# Neural-network predictions for possibly hypothetical materials

Sr4ZnGa (space group P4/mmm)
functional: ML-r2SCAN+rVV10
bulk modulus: 21 GPa

Al2 Te6 W1 (space group Cmcm, #63)
functional: ML-r2SCAN+rVV10
bulk modulus: 27 GPa

Cr4 Ga4 In1 La3 O24 (space group C2, #5)
functional: ML-DFT-r2SCAN
bulk modulus: 88 GPa

Si5ZnSb2 (space group I4/mcm)
functional: ML-r2SCAN+rVV10
bulk modulus: 66 GPa